Surrogate-model predictions

- boron nitride (space group F-43m, cubic), H-Be pair (H_{i}–Be_{i}): ML-HSE06 pairing energy for Be_{i}^{+2} + H_{i}^{+1} → (Be_{i}–H_{i})^{+3} (positive if bound) -0.92 eV
- monoclinic ZrO2 (space group P21/c), Cl on O's site next to Re on Zr's site: surrogate HSE06 pairing energy for Cl_{O}^{+1} + Re_{Zr}^{+1} → (Cl_{O}–Re_{Zr})^{+2} (positive if bound) 0.02 eV
- sapphire (alumina), vacancy-Sn pair (V_{O}–Sn_{Al}): surrogate HSE06 pairing energy for Fermi energy at mid-gap (positive if bound) 2.04 eV
- m-hafnium oxide, Na-Ti pair (Na_{i}–Ti_{Hf}): surrogate HSE06 pairing energy for Fermi energy at mid-gap (positive if bound) 0.38 eV